Within ML-DFT-r2SCAN, DyPdSb in F-43m is found to have an Eb (hole polaron) of 2.20 meV.